* ZrAcO2N (space group Pnma): ML-r2SCAN (remark: without LO-TO splitting) highest Γ-point phonon frequency 777 cm^-1
* Tc4YAs12 (space group Im-3): ML-r2SCAN (remark: without LO-TO splitting) highest Γ-point phonon frequency 274 cm^-1
* Al10ZnO16 (space group R3m): ML-r2SCAN (remark: without LO-TO splitting) highest Γ-point phonon frequency 868 cm^-1
* DyYbP6 (space group I-4): ML-r2SCAN (remark: without LO-TO splitting) highest Γ-point phonon frequency 449 cm^-1
* MgO2 (space group I4/mmm): ML-r²SCANh (remark: without LO-TO splitting) highest Γ-point phonon frequency 984 cm^-1
* IrNa3F7 (space group Cm): ML-r2SCAN (remark: without LO-TO splitting) highest Γ-point phonon frequency 603 cm^-1
* Zn2WTi5 (space group I4/mmm): ML-r2SCAN (remark: without LO-TO splitting) highest Γ-point phonon frequency 312 cm^-1
* Zr3GeO8 (space group Pm-3m): ML-HSE06 (remark: without LO-TO splitting) highest Γ-point phonon frequency 750 cm^-1
* HgCo2P4O14 (space group P-1): ML-r²SCAN+U (remark: without LO-TO splitting) highest Γ-point phonon frequency 1234 cm^-1
* HfCa2O4 (space group C2/m): ML-r²SCAN+U (remark: without LO-TO splitting) highest Γ-point phonon frequency 688 cm^-1
* ZnCoMn2 (space group Imm2): ML-r2SCAN (remark: without LO-TO splitting) highest Γ-point phonon frequency 263 cm^-1
* TiBa2Te4 (space group P21/m): ML-r²SCAN+rVV10 (remark: without LO-TO splitting) highest Γ-point phonon frequency 298 cm^-1
* CrMgBaF7 (space group P21/c): ML-r²SCAN+U (remark: without LO-TO splitting) highest Γ-point phonon frequency 625 cm^-1
* YSF (space group R-3m): ML-r2SCAN (remark: without LO-TO splitting) highest Γ-point phonon frequency 379 cm^-1
* Al3Ga8Ni6As3Se3S15 (space group P-1): ML-r²SCAN+rVV10 (remark: without LO-TO splitting) highest Γ-point phonon frequency 466 cm^-1
* MgYGaSe4 (space group I-4): ML-r²SCAN+rVV10 (remark: without LO-TO splitting) highest Γ-point phonon frequency 289 cm^-1